Estimated by a model fitted to DFT

compound & functional & remark & result \\
\hline
pyrochlore Bi$_2$Ir$_2$O$_7$ (100)/α-Ta (100) stack & ML-predicted r²SCAN+rVV10 & - & interface separation energy 5.04 J/m^2 \\
P-6m2 MoP(10-10) on Cmcm CrB(021) & ML-predicted r²SCAN+rVV10 & - & interface separation energy 4.65 J/m^2 \\
hcp Os (10-10)/orthorhombic Ti$_6$Ge$_5$ (010) stack & ML-predicted r²SCAN+rVV10 & - & interface separation energy 4.8 J/m^2 \\
hexagonal NbSe$_2$ (0001)/orthorhombic Y$_3$Ge$_5$ (010) stack & ML-predicted r²SCAN+rVV10 & - & interface separation energy 1.12 J/m^2 \\
Fm-3m TbTe(100) on Pm-3m Sr3BiN(110) & ML-predicted r²SCAN+rVV10 & this method failed a lab check: work of separation & interface separation energy 0.57 J/m^2 \\
cubic CoAl (110)/rhombohedral Sb$_2$TeSe$_2$ (0001) stack & ML-predicted r²SCAN+rVV10 & this method failed a lab check: work of separation & interface separation energy 1.2 J/m^2 \\
orthorhombic YSi (010)/CsCl-type YbIn (110) stack & ML-predicted r²SCAN+rVV10 & - & interface separation energy 1.75 J/m^2 \\
hexagonal YGa$_2$ (0001)/bcc Nb (110) stack & ML-predicted r²SCAN+rVV10 & - & interface separation energy 3.19 J/m^2 \\
Li (110)/N-ended δ-MoN-type MoN (11−20) interface & ML-predicted r²SCAN+rVV10 & this method has passed no lab check, and failed one on pairs that react & work of interfacial separation per unit area 2.29 J/m^2 \\
Fm-3m Mg2Ge(111) on Pnma LaYO3(110) & ML-predicted r²SCAN+rVV10 & - & interface separation energy 1.17 J/m^2 \\
tetragonal SnO$_2$ (110)/orthorhombic BaZnF$_4$ (010) stack & ML-predicted r²SCAN+rVV10 & - & interface separation energy 1.05 J/m^2 \\
Pb (111)/Fe2P-type Pd$_2$Si (10−11) interface & ML-predicted r²SCAN+rVV10 & this method has passed no lab check, and failed one on pairs that react & work of interfacial separation per unit area 1.63 J/m^2 \\
cubic Laves phase YNi$_2$ (111)/hexagonal TiB$_2$ (10-11) stack & ML-predicted r²SCAN+rVV10 & - & interface separation energy 3.46 J/m^2 \\
rhombohedral SbI$_3$ (0001)/hexagonal ZnS (10-10) [4H polytype] stack & ML-predicted r²SCAN+rVV10 & - & interface separation energy 0.23 J/m^2 \\
Pm-3m CsPbBr3(100) on Fd-3m Si(100) & ML-predicted r²SCAN+rVV10 & - & interface separation energy 0.9 J/m^2 \\
NaTl-type LiGa (110)/MAX-phase Ti$_2$AlN (10-10) stack & ML-predicted r²SCAN+rVV10 & - & interface separation energy 1.44 J/m^2 \\